ML-r2SCAN predicts that Co3Er5Ga6Zn (P-1, #2) has a plasma frequency of 2.14 eV. ML-r2SCAN predicts that Nb7Se13Sr2 (P-42m, #111) has a plasma frequency of 1.33 eV. ML-r2SCAN+rVV10 gives Zr2CoP (P21/m) a plasma frequency of 2.68 eV. ML-r2SCAN+rVV10, from the Fermi surface gives Ge14HPdTi21 (Ibam, #72) an average unscreened plasma frequency of 1.75 eV. ML-r2SCAN predicts that HfNTi2 (P63/mmc, #194) has a plasma frequency of 3.34 eV. ML-r2SCAN gives Ca3Ga3In2 (P-4n2, #118) a plasma frequency of 2.94 eV. ML-r2SCAN predicts that AuLa3Sn3 (C2/m, #12) has a plasma frequency of 1.61 eV. ML-r2SCAN gives Au3Mg3NiZn (Imm2, #44) a plasma frequency of 6.26 eV. ML-r2SCAN gives RhZn5Zr6 (Immm, #71) a plasma frequency of 2.17 eV. ML-r2SCAN predicts that Hf2RhRu (Fm-3m, #225) has a plasma frequency of 5.45 eV. ML-r2SCAN gives Se12Au3Cu (P4/mmm) a plasma frequency of 3.29 eV. ML-r2SCAN predicts that Hf8AlC4 (I4/m) has a plasma frequency of 2.81 eV. ML-r2SCAN predicts that Hf2Pd9Au (P4/mmm) has a plasma frequency of 3.76 eV. ML-r2SCAN, from the Fermi surface gives InTi3 (I4/mmm, #139) an average unscreened plasma frequency of 2.28 eV. ML-r2SCAN predicts that AuBa4Cu (P21/c, #14) has a plasma frequency of 1.66 eV. ML-r2SCAN gives Ni8Sc3Ti (R3m, #160) a plasma frequency of 2.78 eV. ML-r2SCAN predicts that BIr2Pt (Imm2, #44) has a plasma frequency of 6.03 eV. ML-r2SCAN gives Sr4Ni3Sc (P4/mmm) a plasma frequency of 2.67 eV. ML-r2SCAN predicts that AlMg2Y (Fm-3m, #225) has a plasma frequency of 4.39 eV. ML-r2SCAN gives MgN3Nb2 (P-31m, #162) a plasma frequency of 3.82 eV. ML-r2SCAN predicts that Cu3Ge9O2PdSr (P1, #1) has a plasma frequency of 2.70 eV. ML-r2SCAN gives Al5Te2 (Ibam, #72) a plasma frequency of 5.27 eV. ML-r2SCAN gives Ga4Mg6PdPt (P4/mbm, #127) a plasma frequency of 5.96 eV. ML-r2SCAN+rVV10 gives ordered Hf0.5Ti0.5Te2 (P2/m, #10) a plasma frequency of 2.02 eV. ML-r2SCAN predicts that YH4Bi (F-43m) has a plasma frequency of 2.77 eV. ML-r2SCAN gives F4Mo5 (I4/m, #87) a plasma frequency of 3.69 eV. ML-r2SCAN predicts that Ir2RhV (Ama2, #40) has a plasma frequency of 4.60 eV. ML-r2SCAN gives LaPdSi2Zn (I-4m2, #119) a plasma frequency of 4.42 eV. ML-r2SCAN predicts that Pt4RhRu4 (I4/mmm, #139) has a plasma frequency of 5.95 eV. ML-r2SCAN+rVV10 predicts that Ba5Te6Y (C2/m, #12) has a plasma frequency of 2.19 eV. ML-r2SCAN predicts that Al8CoLa2 (P4/mmm, #123) has a plasma frequency of 4.12 eV. ML-r2SCAN gives CuFeLaPa (Amm2, #38) a plasma frequency of 3.04 eV.